Properties predicted by machine learning for real and hypothetical materials (not calculations):

Task: estimate the ML-r²SCAN with HSE06 band edges result for the Ni_Zn defect in melilite-type Ba2ZnGe2O7 (remark: further charges may be stable).
Answer: (+1/0) donor level above the valence band 2.00 eV

Task: estimate the ML-r²SCAN+rVV10 result for the Bi(0001)–BiOCl monolayer interface.
Answer: unrelaxed work of adhesion 0.26 J/m2

Task: estimate the ML-r²SCAN result for the (102) surface of SnCaLa2O6 in Pmc21.
Answer: specific surface energy 1.15 J/m2

Q: What does ML-r²SCAN give for titanium hafnium silicon oxide glass (Ti0.75Hf0.2Si0.05O2) (remark: a learned potential made the glass)?
A: The static dielectric constant is 25.5.

Q: What does ML-r²SCAN+rVV10 give for amorphous Mo38Zr25In20Al17 oxide (remark: a learned potential made the glass)?
A: The modulus of elasticity is 83 GPa.

Q: What does ML-r²SCAN give for BaMg5Pt2 in Immm?
A: The ωp is 4.68 eV.

Task: estimate the ML-r²SCAN with HSE06 band edges result for Pd2Ga/SiGe(110) (remark: this method failed a lab check).
Answer: electron barrier height 0.73 eV

Q: What does ML-r²SCAN+rVV10 give for S-Se-As-Ge glass (27 at.% Se, 18 at.% As and 16 at.% Ge, balance S) (remark: a learned potential made the glass)?
A: The modulus of elasticity is 13.9 GPa.